Predictions of a model fitted to DFT for possibly hypothetical materials (not calculations):

With ML-r²SCAN+rVV10 with HSE06 band edges, we obtain for SrO (100) on an Y₂Ge₂O₇ (001) substrate a valence-band offset (SrO minus Y₂Ge₂O₇) of 1.9 eV.
Calculations on Cu₄Te₃Se (Pmm2, #25) with ML-r²SCAN yield a predicted energy gap of 0.0 eV.
Calculations on the Hg₄Be₃GeTe₈ (110) surface (P-4, #81) with ML-r²SCAN+rVV10 yield a surface energy of 0.4 J m⁻².
Calculations on a bilayer of Nb₃SBr₇ with ML-r²SCAN+rVV10 (remark: this method failed a lab check) yield a work of separation of 0.25 J m⁻².
Calculations on amorphous Y₀.₅₅B₀.₄₅OxNy (N/(N+O) = 0.17) with ML-r²SCAN with HSE06's shift (remark: a learned potential made the glass; this method failed a lab check) yield a predicted E_g (Tauc) of 4.7 eV.
Calculations on Cu₃SeS₃Cl (R3m, #160) with ML-r²SCAN yield a static dielectric constant of 10.
Calculations on the PdMo₇ (201) surface (C2/m, #12) with ML-r²SCAN yield a workfunction of 4.2 eV.
Calculations on amorphous Si₀.₈₇N₀.₀₇C₀.₀₆ (ρ = 2.479 g/cm³) with ML-r²SCAN+rVV10 (remark: a learned potential made the glass) yield an elastic modulus of 134 GPa.
Calculations on the (10-10) surface of FeMn2 (P63/mmc) with ML-r²SCAN yield a workfunction of 4.2 eV.
Calculations on the AlAs₀.₀₆₂₅P₀.₉₃₇₅/Al₀.₂₅Ga₀.₇₅As interface, coherently strained to (001)-oriented GaAs with ML-HSE06 with spin–orbit coupling (remark: this method failed a lab check) yield a valence-band offset (AlAs₀.₀₆₂₅P₀.₉₃₇₅ minus Al₀.₂₅Ga₀.₇₅As) of -0.7 eV.
With ML-r²SCAN+rVV10, we obtain for the SrMg₂Bi₂ (001) surface (I4/mmm, #139) a valence band maximum below the vacuum level of 2.8 eV.
With ML-r²SCAN, we obtain for Pa₃Sb₃Sn₂ (Cmmm, #65) an elastic shear modulus of 42 GPa.